Machine-learning estimates, not calculations

## film of Sc(0001) on TiO2(100) (rutile structure)
estimated r²SCAN+rVV10 results
remark: this method failed a lab check: a work of adhesion's change between two substrates
work of separation: 2.62 J/m²

## rhombohedral Ag3AsSe3(11-20) with a hexagonal Hf3Al3C5(0001) overlayer
estimated r²SCAN+rVV10 results
remark: this method failed a lab check: work of separation
work of separation: 1.9 J/m²

## P4/mmm MnPt(110) on P-3m1 CaMg2Bi2(10-11)
estimated r²SCAN+rVV10 results
remark: this method failed a lab check: work of separation
work of separation: 1.56 J/m²

## tetragonal NbP(103) with a cubic Laves phase PrPt2(100) overlayer
estimated r²SCAN+rVV10 results
work of separation: 2.77 J/m²